Approximate values from a learned model:

Crystal	Space group	Method	Conduction-band spin-splitting coefficient α [eV Å]
RaLi<sub>10</sub>N<sub>5</sub>Cl<sub>5</sub>	Immm, #71	ML-r2SCAN+SOC	0.000